Estimated by a model fitted to DFT

{"formula": "body-centered tetragonal In(110)/rhombohedral RbHoS2(0001) interface", "xc": "surrogate r²SCAN+rVV10", "remark": "this method failed a lab check: work of separation", "interfacial work of separation [J m-2]": 0.25}
{"formula": "F-43m InP(110) on Imma Zn2SnO4(010) [spinel (110)]", "xc": "surrogate r²SCAN+rVV10", "interfacial work of separation [J m-2]": 1.74}
{"formula": "monoclinic ZrTe3(001)/hexagonal Ho(10-10) interface", "xc": "surrogate r²SCAN+rVV10", "interfacial work of separation [J m-2]": 2.01}
{"formula": "P4/mbm Nb3B2(100) on Pnma LaLuO3(001)", "xc": "surrogate r²SCAN+rVV10", "remark": "this method failed a lab check: work of separation", "interfacial work of separation [J m-2]": 2.11}
{"formula": "cubic CoGa(111)/monoclinic Ta2O5(110) interface", "xc": "surrogate r²SCAN+rVV10", "remark": "this method failed a lab check: work of separation", "interfacial work of separation [J m-2]": 1.72}
{"formula": "cubic Co2MnSi(110)/orthorhombic V2MoO8(010) interface", "xc": "surrogate r²SCAN+rVV10", "remark": "this method failed a lab check: work of separation", "interfacial work of separation [J m-2]": 2.04}
{"formula": "cubic RhSi(111)/β-PbF2(111) interface", "xc": "surrogate r²SCAN+rVV10", "remark": "this method failed a lab check: work of separation", "interfacial work of separation [J m-2]": 0.79}
{"formula": "α-Ga(001)/monoclinic Zn2V2O7(110) interface", "xc": "surrogate r²SCAN+rVV10", "remark": "this method failed a lab check: work of separation", "interfacial work of separation [J m-2]": 0.6}
{"formula": "Pt3Sn(111) on top of MoN(10−11) (δ-MoN structure)", "xc": "surrogate r²SCAN+rVV10", "remark": "this method has passed no lab check, and failed one on pairs that react", "interfacial work of separation [J m-2]": 2.74}
{"formula": "Pm-3m SrHg(110) on Pnma PtSi(101)", "xc": "surrogate r²SCAN+rVV10", "interfacial work of separation [J m-2]": 2.2}
{"formula": "cubic SrTiO3(110)/cubic K2PtCl6(110) interface", "xc": "surrogate r²SCAN+rVV10", "interfacial work of separation [J m-2]": 0.37}
{"formula": "tetragonal Pt3Ge(101)/orthorhombic Pd3Te2(010) interface", "xc": "surrogate r²SCAN+rVV10", "interfacial work of separation [J m-2]": 2.2}
{"formula": "orthorhombic InVO4(010)/trigonal MgBr2(0001) interface", "xc": "surrogate r²SCAN+rVV10", "interfacial work of separation [J m-2]": 0.17}
{"formula": "Fm-3m RbF(100) on Pna21 ZnCl2(010)", "xc": "surrogate r²SCAN+rVV10", "interfacial work of separation [J m-2]": 0.44}
{"formula": "tetragonal Ta2Ni(101)/orthorhombic MoP2(021) interface", "xc": "surrogate r²SCAN+rVV10", "interfacial work of separation [J m-2]": 3.65}
{"formula": "Cd(0001) on top of LiYF4(101) (scheelite structure)", "xc": "surrogate r²SCAN+rVV10", "remark": "this method failed a lab check: a work of adhesion's change between two substrates", "interfacial work of separation [J m-2]": 0.29}
{"formula": "hexagonal LiPd(10-10)/tetragonal PbClF(001) interface", "xc": "surrogate r²SCAN+rVV10", "remark": "this method failed a lab check: work of separation", "interfacial work of separation [J m-2]": 0.88}
{"formula": "cubic TbHg(111)/rhombohedral MnTiO3(0001) interface", "xc": "surrogate r²SCAN+rVV10", "remark": "this method failed a lab check: work of separation", "interfacial work of separation [J m-2]": 2.73}
{"formula": "fcc Pt(100)/cubic Ba3SnO(110) interface", "xc": "surrogate r²SCAN+rVV10", "interfacial work of separation [J m-2]": 2.19}
{"formula": "fluorite-type NiSi2(110)/cubic PbTe(100) interface", "xc": "surrogate r²SCAN+rVV10", "remark": "this method failed a lab check: work of separation", "interfacial work of separation [J m-2]": 0.73}
{"formula": "P63/mcm Zr5Al3C(10-10) on Pm-3m Pd3Sn(110)", "xc": "surrogate r²SCAN+rVV10", "interfacial work of separation [J m-2]": 3.85}
{"formula": "tetragonal Hf2Si(211)/tetragonal MnPd(001) interface", "xc": "surrogate r²SCAN+rVV10", "interfacial work of separation [J m-2]": 3.66}
{"formula": "P63/mmc Ru(0001) on I-42d AgAlTe2(101)", "xc": "surrogate r²SCAN+rVV10", "remark": "this method failed a lab check: work of separation", "interfacial work of separation [J m-2]": 1.94}
{"formula": "P-62m TaN(10-10) on P6/mmm YSi2(11-20)", "xc": "surrogate r²SCAN+rVV10", "interfacial work of separation [J m-2]": 2.82}
{"formula": "I4/m Ti5Se4(100) on P212121 ZnO2H2(001)", "xc": "surrogate r²SCAN+rVV10", "remark": "this method failed a lab check: work of separation", "interfacial work of separation [J m-2]": 0.89}
{"formula": "orthorhombic FeB(110)/tetragonal TiAlN2(110) [rock salt (100)] interface", "xc": "surrogate r²SCAN+rVV10", "interfacial work of separation [J m-2]": 2.04}
{"formula": "tetragonal Mo3B2(100)/trigonal IrGe4(10-11) interface", "xc": "surrogate r²SCAN+rVV10", "interfacial work of separation [J m-2]": 3.55}
{"formula": "La(001) on top of Hf-terminated SrHfO3(010) (orthorhombic perovskite structure)", "xc": "surrogate r²SCAN+rVV10", "remark": "this method failed a lab check: a work of adhesion's change between two substrates", "interfacial work of separation [J m-2]": 1.57}
{"formula": "tetragonal BiOBr(001)/tetragonal SrHBr(001) interface", "xc": "surrogate r²SCAN+rVV10", "interfacial work of separation [J m-2]": 0.22}
{"formula": "bcc Mo(100)/tetragonal BaTe3(100) interface", "xc": "surrogate r²SCAN+rVV10", "remark": "this method failed a lab check: work of separation", "interfacial work of separation [J m-2]": 2.92}
{"formula": "tetragonal Ta2Ni(211)/fcc Ag(111) interface", "xc": "surrogate r²SCAN+rVV10", "interfacial work of separation [J m-2]": 3.09}
{"formula": "tetragonal TaP(001)/tetragonal YPO4(110) interface", "xc": "surrogate r²SCAN+rVV10", "remark": "this method failed a lab check: work of separation", "interfacial work of separation [J m-2]": 1.61}